Values estimated by a neural network:

ML-r2SCAN gives Na8Sr2Cu (space group C2/m) a minimum Drude plasma frequency over polarization directions of 3.23 eV.
ML-r²SCAN+rVV10 predicts that Zn2SiBi (space group P63mc, hexagonal) has a minimum Drude plasma frequency over polarization directions of 4.22 eV.
ML-r2SCAN predicts that La3IrGa5 (space group Amm2, orthorhombic) has a minimum Drude plasma frequency over polarization directions of 2.22 eV.
ML-r²SCAN+rVV10 predicts that La4Br5I (space group C2/m, monoclinic) has a minimum Drude plasma frequency over polarization directions of 0.85 eV.
ML-r2SCAN predicts that HfTi5C5 (space group C2/m, monoclinic) has a minimum Drude plasma frequency over polarization directions of 2.77 eV.
ML-r²SCAN+rVV10 predicts that Ca2MgZnBi4 (space group I-4m2, tetragonal) has a minimum Drude plasma frequency over polarization directions of 0.84 eV.
ML-r2SCAN predicts that LaRh2Ag2B (space group P4/mmm, tetragonal) has a minimum Drude plasma frequency over polarization directions of 2.96 eV.
ML-r2SCAN gives SrNi2Te8 (space group C2/m, monoclinic) a minimum Drude plasma frequency over polarization directions of 2.07 eV.
ML-r2SCAN gives LaSc4As5 (space group I4/m, tetragonal) a minimum Drude plasma frequency over polarization directions of 2.06 eV.
ML-r2SCAN predicts that Ge3Pd2Al7 (space group R-3m, rhombohedral) has a minimum Drude plasma frequency over polarization directions of 3.16 eV.
ML-r2SCAN predicts that AgCuZn4 (space group Cmcm, orthorhombic) has a minimum Drude plasma frequency over polarization directions of 7.59 eV.
ML-r2SCAN gives Y9Ga7B3Ir3 (space group C2/m) a minimum Drude plasma frequency over polarization directions of 1.54 eV.
ML-r2SCAN predicts that CaRhHg2 (space group P63/m, hexagonal) has a minimum Drude plasma frequency over polarization directions of 3.28 eV.
ML-r²SCAN+rVV10 predicts that Cu2SeS3 (space group P21, monoclinic) has a minimum Drude plasma frequency over polarization directions of 3.37 eV.
ML-r2SCAN gives Sc4TaTi2Zn2Co7 (space group P21, monoclinic) a minimum Drude plasma frequency over polarization directions of 1.78 eV.
ML-r2SCAN predicts that YRhC (space group P42/mmc, tetragonal) has a minimum Drude plasma frequency over polarization directions of 2.85 eV.
ML-r2SCAN predicts that ScCu2GePt4 (space group Pnma, orthorhombic) has a minimum Drude plasma frequency over polarization directions of 3.25 eV.
ML-r2SCAN predicts that Sc6PdAl5 (space group Cmmm, orthorhombic) has a minimum Drude plasma frequency over polarization directions of 2.37 eV.
ML-r2SCAN predicts that Pt3Nb2Ru (space group Imma, orthorhombic) has a minimum Drude plasma frequency over polarization directions of 3.60 eV.
ML-r2SCAN gives Al3Ag2PdPt4Au8 (space group P3m1) a minimum Drude plasma frequency over polarization directions of 4.62 eV.
ML-r2SCAN predicts that LaNiZnB2 (space group I-4m2, tetragonal) has a minimum Drude plasma frequency over polarization directions of 3.79 eV.
ML-r2SCAN predicts that NbCu7NiC3 (space group Pmc21, orthorhombic) has a minimum Drude plasma frequency over polarization directions of 2.26 eV.
ML-r2SCAN gives Ti12Al3Ge (space group Pmmm, orthorhombic) a minimum Drude plasma frequency over polarization directions of 2.39 eV.
ML-r2SCAN gives Sr2Co3YSn4 (space group P-4m2, tetragonal) a minimum Drude plasma frequency over polarization directions of 1.16 eV.